Output of a DFT surrogate (not simulated directly)

When a BeCN2(310) slab [I-42d, No. 122] (from the bulk band edges) is calculated with ML-DFT (r2SCAN), the valence band maximum below the vacuum level is 7.14 eV. We ran ML-DFT (r2SCAN) on a Cs2VSeS2(010) slab [C2/m, No. 12] and found that its surface energy per unit area is 0.15 J m⁻². When Al4Co9Cu3 [C2] is calculated with ML-DFT (r2SCAN), the estimated band-gap energy is 0.00 eV. When melt-quenched amorphous Hf-La-Al-Ba-O (cation ratio Hf:La:Al:Ba = 43:30:13:14) is calculated with ML-r²SCAN+rVV10 (remark: a learned potential made the glass), the mass density (ρ) is 6.98 g cm⁻³. When Nd2Sc3Si4 [Immm, No. 71] is calculated with ML-DFT (r2SCAN), the shear modulus G is 56 GPa. When WN [P63/mmc] is calculated with ML-DFT (PBEsol), the ρ(300 K) is 15.6 μΩ cm. When FeRhIrGa [R-3m] is calculated with ML-r²SCAN, from the Fermi surface, the mean free-carrier plasma frequency ωpl is 4.59 eV. When Ni2HoTe5 [Pm, No. 6] is calculated with ML-r²SCAN+rVV10 (remark: 4f levels left out), the estimated band-gap energy is 0.00 eV. We ran ML-DD-RSH-CAM on V_S in NiGeS [P2_13, No. 198] (remark: further charges may be stable) and found that its E(0/+) - E_VBM is 0.23 eV. We ran ML-DFT (r2SCAN) on AlCrGa2Pt7 [Immm, No. 71] and found that its plasma energy ħω_p is 3.08 eV. We ran ML-r²SCAN with HSE06 band edges on the AlSb (001)/ScCu interface (remark: this method failed a lab check) and found that its electron barrier height is 0.67 eV. When monolayer WS2 on PtTe2 is calculated with ML-r²SCAN+rVV10 with HSE06 band edges (remark: this method failed a lab check), the electron barrier height is 0.61 eV. When the ZrTe2/1L PtTe2 contact is calculated with ML-r²SCAN+rVV10, the work of adhesion W_adh for rigid separation is 0.26 J m⁻². We ran an ML model of a dielectric-dependent hybrid + SOC on a BaSnO3/LaIn0.5Sc0.5O3 heterostructure grown on PbSnO3(001) (remark: this method failed a lab check) and found that its conduction-band offset (LaSc0.5In0.5O3 minus BaSnO3) is 3.65 eV. When LiSr3BiO6 [C2/c, No. 15] is calculated with ML-DFT (r2SCAN), the shear modulus G is 46.3 GPa. When the (101) surface of Nb3Os2P3 [P42/n] is calculated with ML-DFT (r2SCAN), the surface energy per unit area is 1.87 J m⁻².